Estimated by a model fitted to DFT

{"compound": "film of Cu₃Sn(001) on Ba₂ZnN₂(001)", "method": "surrogate r²SCAN+rVV10", "remark": "this method failed a lab check: work of separation", "work of separation [J/m²]": 1.3}